Estimates for ideal, clean interfaces

{"compound": "Cu(100) (Fm-3m) deposited on LaNi2(111) (Fd-3m)", "method": "ML-predicted r²SCAN+rVV10", "work of separation [J/m²]": 2.66}
{"compound": "Pnma CaTiO3(010) on Cmc21 Bi2GeO5(100)", "method": "ML-predicted r²SCAN+rVV10", "work of separation [J/m²]": 1.59}
{"compound": "P21/c MoO2(010) on P21212 As2SO6(001)", "method": "ML-predicted r²SCAN+rVV10", "remark": "this method failed a lab check: work of separation", "work of separation [J/m²]": 0.53}
{"compound": "P4/mmm CuAu(001) on Immm CsS(011)", "method": "ML-predicted r²SCAN+rVV10", "remark": "this method failed a lab check: work of separation", "work of separation [J/m²]": 1.25}
{"compound": "HoRh(100) (Pm-3m) deposited on LaSn3(111) (Pm-3m)", "method": "ML-predicted r²SCAN+rVV10", "work of separation [J/m²]": 2.83}
{"compound": "LaZn5(10-10) (P6/mmm) deposited on TaSi2(0001) (P6422)", "method": "ML-predicted r²SCAN+rVV10", "work of separation [J/m²]": 3.07}
{"compound": "R-3m Pt2Te3(0001) on Im-3m Na(100)", "method": "ML-predicted r²SCAN+rVV10", "work of separation [J/m²]": 0.78}
{"compound": "Co2MnSi(110) (Fm-3m) deposited on WC(10-11) (P-6m2)", "method": "ML-predicted r²SCAN+rVV10", "work of separation [J/m²]": 4.11}
{"compound": "Ge2Sb2Te5(0001) (P-3m1) deposited on Cs2PtCl6(111) (Fm-3m)", "method": "ML-predicted r²SCAN+rVV10", "work of separation [J/m²]": 0.25}
{"compound": "Rh(001) on MoB2(10−14) (rhombohedral MoB2 structure)", "method": "ML-predicted r²SCAN+rVV10", "remark": "this method has passed no lab check, and failed one on pairs that react", "work of separation [J/m²]": 4.49}
{"compound": "Nb3Ge(100) (Pm-3n) deposited on Hf5Te4(100) (I4/m)", "method": "ML-predicted r²SCAN+rVV10", "work of separation [J/m²]": 2.52}
{"compound": "TaRu(110) (P4/mmm) deposited on Hf2Si(101) (I4/mcm)", "method": "ML-predicted r²SCAN+rVV10", "work of separation [J/m²]": 4.66}
{"compound": "PrHg(111) (Pm-3m) deposited on Nb(100) (Im-3m)", "method": "ML-predicted r²SCAN+rVV10", "work of separation [J/m²]": 2.53}
{"compound": "interface between Ni(111) and SiO2(0001) (quartz type)", "method": "ML-predicted r²SCAN+rVV10", "remark": "this method failed a lab check: a work of adhesion's change between two substrates", "work of separation [J/m²]": 0.36}
{"compound": "P63mc PbI2(0001) on P-3m1 La2O2S(0001)", "method": "ML-predicted r²SCAN+rVV10", "work of separation [J/m²]": 0.23}
{"compound": "CoSi(100) (P213) deposited on RbMnF3(100) (Pm-3m)", "method": "ML-predicted r²SCAN+rVV10", "remark": "this method failed a lab check: work of separation", "work of separation [J/m²]": 1.17}